compound	symmetry	case	theory	remark	result
Ga<sub>6</sub>IrSr<sub>2</sub>	P-3m1, no. 164	-	ML-r2SCAN	-	plasma frequency 3.88 eV
Ti3MgN	Cmcm	-	ML-r2SCAN	-	resistivity ρ at 300 K 39.6 micro-ohm cm
CaMgF4	Cmc21	(110) surface, from the bulk band edges	ML-r2SCAN	-	valence band maximum below the vacuum level 8.44 eV
Br<sub>6</sub>La<sub>2</sub>O<sub>10</sub>Pb<sub>12</sub>S<sub>3</sub>	C2/m, no. 12	-	ML-r2SCAN+rVV10	-	bulk modulus B<sub>0</sub> 37.3 GPa
Sr2As2Te	I4/mmm	-	ML-HSE06	-	estimated E<sub>g</sub> 0.00 eV
CoIrZn<sub>2</sub>	P-31m, no. 162	-	ML-r2SCAN+rVV10	-	estimated E<sub>g</sub> 0.00 eV
AlIn<sub>8</sub>O<sub>9</sub>Pb<sub>21</sub>	P4/mbm, no. 127	(211) surface plane	ML-r2SCAN+rVV10	-	surface formation energy 0.45 J/m2
glassy 41.6MgO·42.8HfO<sub>2</sub>·15.6Sc<sub>2</sub>O<sub>3</sub>	-	-	ML-r2SCAN+rVV10	a learned potential made the glass	formation energy per atom (E<sub>form</sub>) -3.50 eV atom⁻¹
AsP<sub>3</sub>Si<sub>2</sub>Zn<sub>2</sub>	C2, no. 5	vacant zinc site	ML-HSE06	further charges may be stable	(+/0) defect level above the top of the valence band 0.30 eV
Cd2Sn2AsP3	C2	Se on As's site, in the growth that favours it most	ML-r2SCAN with HSE06 band edges	further charges may be stable	ΔH<sub>f</sub> (E<sub>F</sub> = E<sub>VBM</sub> + E<sub>g</sub>/2) 0.38 eV
glassy Zr<sub>0.67</sub>Si<sub>0.33</sub>O<sub>0.979</sub>N<sub>0.68</sub>	-	-	ML-r2SCAN with HSE06's shift	a learned potential made the glass; this method failed a lab check	estimated optical band gap (Tauc) 3.49 eV
I4/mmm Ba2PbO4(001) on F-43m BeTe(110)	-	-	ML-r2SCAN+rVV10 with HSE06 band edges	-	VBO (Ba<sub>2</sub>PbO<sub>4</sub> relative to BeTe) -1.45 eV
La<sub>3</sub>Pt electrode on amorphous SiO<sub>2</sub>	-	-	ML-r2SCAN	a learned potential made the glass	work per unit area to separate the interface without relaxation 2.75 J/m2
Hf<sub>2</sub>Mg<sub>4</sub>O<sub>13</sub>Ta<sub>2</sub>	P1, no. 1	interstitial oxygen (O<sub>i</sub>) diffusion, path: the easiest	ML-HSE06 on a learned potential's paths	-	diffusion barrier 1.13 eV
Ca<sub>7</sub>Li<sub>4</sub>O<sub>24</sub>Sb<sub>4</sub>Sr	P2<sub>1</sub>/m, no. 11	-	ML-r2SCAN+rVV10	-	bulk modulus B<sub>0</sub> 110 GPa
γ-Bi<sub>2</sub>MoO<sub>6</sub>(100)/cubic GaAs(110) stack	-	-	ML-r2SCAN+rVV10 with HSE06 band edges	-	VBO (Bi<sub>2</sub>MoO<sub>6</sub> relative to GaAs) -2.84 eV